Machine-learning estimates, not calculations

NaI (100) [Fm-3m]/PtO2 (110) [Pnnm] interface by estimated r2SCAN+rVV10 => ideal work of separation (W_sep) 0.79 J/m^2
SrHg (110) [Pm-3m]/Ca3GeO (121) [Imma] interface by estimated r2SCAN+rVV10 (remark: this method failed a lab check: work of separation) => ideal work of separation (W_sep) 0.95 J/m^2
P42/mmc PtS(101) on I4/mmm Ba2HfS4(001) by estimated r2SCAN+rVV10 => ideal work of separation (W_sep) 1.01 J/m^2
NdGa2 (10-11) [P6/mmm]/LaInO3 (100) [Pnma] interface by estimated r2SCAN+rVV10 (remark: this method failed a lab check: work of separation) => ideal work of separation (W_sep) 1.88 J/m^2
Pnnm RuAs2(101) on P212121 As2O5(100) by estimated r2SCAN+rVV10 => ideal work of separation (W_sep) 1.94 J/m^2
La2O2Se (0001) [P-3m1]/Bi2Se3 (0001) [R-3m] interface by estimated r2SCAN+rVV10 => ideal work of separation (W_sep) 0.48 J/m^2
P4/mbm Ta3B2(110) on P-6m2 MoP(10-11) by estimated r2SCAN+rVV10 => ideal work of separation (W_sep) 5.13 J/m^2
P-3m1 SnS2(0001) on P-3m1 SnSe2(0001) by estimated r2SCAN+rVV10 => ideal work of separation (W_sep) 0.26 J/m^2
Fm-3m InTe(100) on I-4 ZnGa2Te4(100) by estimated r2SCAN+rVV10 (remark: this method failed a lab check: work of separation) => ideal work of separation (W_sep) 0.39 J/m^2
TiH2 (101) [I4/mmm]/AlGaN2 (010) [Pmc21] [wurtzite (10-10)] interface by estimated r2SCAN+rVV10 (remark: this method failed a lab check: work of separation) => ideal work of separation (W_sep) 2.41 J/m^2
Cd (0001) in contact with N-terminated Ti3AlN (111) by estimated r2SCAN+rVV10 (remark: this method has passed no lab check, and failed one on pairs that react) => separation work 1.5 J/m^2
Co2MnSi (111) [Fm-3m]/Pb3O4 (100) [Pbam] interface by estimated r2SCAN+rVV10 (remark: this method failed a lab check: work of separation) => ideal work of separation (W_sep) 2.5 J/m^2
Au (110) [Fm-3m]/Pd7Se2 (001) [P21/c] interface by estimated r2SCAN+rVV10 => ideal work of separation (W_sep) 2.31 J/m^2
V (111) [Im-3m]/Mg (0001) [P63/mmc] interface by estimated r2SCAN+rVV10 => ideal work of separation (W_sep) 2.45 J/m^2
I41/amd Sn(110) on Pmmm KAuO2(010) by estimated r2SCAN+rVV10 (remark: this method failed a lab check: work of separation) => ideal work of separation (W_sep) 0.3 J/m^2
CrB (010) [Cmcm]/ZrSiS (001) [P4/nmm] interface by estimated r2SCAN+rVV10 => ideal work of separation (W_sep) 2.28 J/m^2
Pt3Si (10-1) [C2/m]/CdTe (110) [F-43m] interface by estimated r2SCAN+rVV10 (remark: this method failed a lab check: work of separation) => ideal work of separation (W_sep) 1.23 J/m^2
Pt (111) in contact with RuSi (110) by estimated r2SCAN+rVV10 (remark: this method has passed no lab check, and failed one on pairs that react) => separation work 4 J/m^2
PdTe2 (0001) [P-3m1]/Mo2N (001) [I41/amd] interface by estimated r2SCAN+rVV10 => ideal work of separation (W_sep) 1.94 J/m^2
Ag (111) [Fm-3m]/SnF4 (001) [I4/mmm] interface by estimated r2SCAN+rVV10 (remark: this method failed a lab check: work of separation) => ideal work of separation (W_sep) 0.43 J/m^2
Cu (111) [Fm-3m]/Zr (10-11) [P63/mmc] interface by estimated r2SCAN+rVV10 => ideal work of separation (W_sep) 3.61 J/m^2
Nb3Pt (110) [Pm-3n]/KDyS2 (10-14) [R-3m] interface by estimated r2SCAN+rVV10 (remark: this method failed a lab check: work of separation) => ideal work of separation (W_sep) 1.78 J/m^2
Fm-3m LaH2(110) on Fm-3m Cu(111) by estimated r2SCAN+rVV10 => ideal work of separation (W_sep) 1.67 J/m^2
Na (110) in contact with NaTaO3 (001) by estimated r2SCAN+rVV10 (remark: this method failed a lab check: a work of adhesion's change between two substrates) => separation work 0.78 J/m^2